amorphous B41Si31Al15Ca13 oxide / ML-r2SCAN with HSE06's shift (remark: a learned potential made the glass; this method failed a lab check) / predicted Tauc gap energy ET 7.16 eV
amorphous Ti58La42 oxide / ML-r2SCAN with HSE06's shift (remark: a learned potential made the glass; this method failed a lab check) / predicted Tauc gap energy ET 4.42 eV